Estimated by a model fitted to DFT

compound & method & remark & work of separation [J/m²] \\
\hline
trigonal Ti$_2$O(10-10)/scheelite-type ZrGeO$_4$(001) & estimated r2SCAN+rVV10 & this method failed a lab check: work of separation & 3.21 \\
hexagonal Mg(0001)/cubic Rb$_3$AuO(110) & estimated r2SCAN+rVV10 & this method failed a lab check: work of separation & 0.23 \\
tetragonal Mo$_5$Si$_3$(101)/tetragonal NiF$_2$(101) & estimated r2SCAN+rVV10 & this method failed a lab check: work of separation & 1.39 \\
tetragonal VNi$_3$(001)/fcc Au(110) & estimated r2SCAN+rVV10 & - & 3.39 \\
SiC(110) [F-43m]/rhombohedral Bi$_2$GeTe$_4$(0001) & estimated r2SCAN+rVV10 & - & 0.69 \\
cubic LuMg(100)/orthorhombic ZrGe$_2$(010) & estimated r2SCAN+rVV10 & - & 3.67 \\
Sr(001) on C-ended Ti3AlC(111) (antiperovskite structure) & estimated r2SCAN+rVV10 & this method has passed no lab check, and failed one on pairs that react & 2.19 \\
Pu2C3-type Y$_2$C$_3$(100)/cubic CsPbCl$_3$(110) & estimated r2SCAN+rVV10 & this method failed a lab check: work of separation & 1.09 \\
tetragonal TaP(001)/C15 LuIr$_2$(100) & estimated r2SCAN+rVV10 & - & 4.6 \\
Pnma Nb2C(100) on I-42m Zr3GeO8(001) & estimated r2SCAN+rVV10 & this method failed a lab check: work of separation & 2.87 \\
α-MoB(001)/orthorhombic PtGeSe(010) & estimated r2SCAN+rVV10 & this method failed a lab check: work of separation & 1.65 \\
orthorhombic CoGe$_2$(111)/α-Ta(110) & estimated r2SCAN+rVV10 & - & 3.87 \\